# A fitted model's guesses for possibly hypothetical materials

[ML-HSE06 + spin-orbit coupling] In0.75Al0.1875Ga0.0625As/InAs0.5P0.5 on InP(110) (remark: this method failed a lab check): E_v(In₀.₇₅Al₀.₁₈₇₅Ga₀.₀₆₂₅As) - E_v(InAs₀.₅P₀.₅) = 0.1 eV